Machine-learning estimates, not calculations

Q: What does estimated hybrid DFT (HSE06) give for the Si–Ag complex (Si(N)–Ag(Si)) in β-Si₃N₄?
A: The association energy (Ag(Si)′′′ + Si(N)• -> (Ag(Si)-Si(N))′′, energy released on pairing) is 3.44 eV.

Q: What does ML-predicted hybrid DFT (HSE06) give for the Sr–Be complex (Sr(Hf)–Be(Hf)) in baddeleyite-type HfO₂?
A: The association energy (Be(Hf)× + Sr(Hf)′ -> (Be(Hf)-Sr(Hf))′, energy released on pairing) is 2.15 eV.

Task: estimate the surrogate hybrid DFT (HSE06) result for the N–Al complex (N(O)–Al(Si)) in α-quartz SiO₂.
Answer: association energy (Al(Si)′ + N(O)× -> (Al(Si)-N(O))′, energy released on pairing) -0.15 eV

Q: What does ML-hybrid DFT (HSE06) give for the N–Br complex (N(O)–Br(O)) in β-Ga₂O₃ (C2/m)?
A: The association energy (Br(O)• + N(O)• -> (Br(O)-N(O))••, energy released on pairing) is -0.21 eV.

Task: estimate the ML-hybrid DFT (HSE06) result for Fe on Al's site next to interstitial Cu in alpha-Al2O3 (R-3c).
Answer: association energy (Fe(Al)′′ + Cuᵢ• -> (Fe(Al)-Cuᵢ)′, energy released on pairing) 2 eV

Q: What does estimated hybrid DFT (HSE06) give for the H–Lu complex (Hᵢ–Lu(Si)) in Si₂N₂O (Cmc2₁)?
A: The association energy (neutral pair from neutral constituents, energy released on pairing) is 4.89 eV.

Task: estimate the estimated hybrid DFT (HSE06) result for Sn on Zr's site next to Te on O's site in monoclinic ZrO2 (P21/c).
Answer: association energy (Sn(Zr)× + Te(O)× -> (Sn(Zr)-Te(O))×, energy released on pairing) 0.75 eV

Task: estimate the estimated hybrid DFT (HSE06) result for the Nb–Nb complex (Nb(Si)–Nb(Si)) in HfSiO₄ (I4₁/amd).
Answer: association energy (Nb(Si)× + Nb(Si)• -> (Nb(Si)-Nb(Si))•, energy released on pairing) 0.41 eV

Task: estimate the ML-predicted hybrid DFT (HSE06) result for the H–Cu complex (Hᵢ–Cu(Sn)) in rutile SnO₂.
Answer: association energy (neutral pair from neutral constituents, energy released on pairing) 3.16 eV

Q: What does ML-estimated hybrid DFT (HSE06) give for the Si–C complex (Si(N)–C(N)) in wurtzite AlN?
A: The association energy (C(N)• + Si(N)••• -> (C(N)-Si(N))••••, energy released on pairing) is 2.65 eV.

Q: What does ML-hybrid DFT (HSE06) give for the S–Fe complex (S(C)–Fe(C)) in 4H-SiC?
A: The association energy (neutral pair from neutral constituents, energy released on pairing) is 2.17 eV.

Task: estimate the estimated hybrid DFT (HSE06) result for the C–Y complex (Cᵢ–Y(B)) in hexagonal BN.
Answer: association energy (Y(B)× + Cᵢ′ -> (Y(B)-Cᵢ)′, energy released on pairing) 1.61 eV